{"compound": "monoclinic V3RhSe3S3", "space_group": "C2/c", "system": "(110)-oriented surface", "method": "ML-r²SCAN", "scalar surface stress ½ Tr f (positive if tensile) [N/m]": 0.43}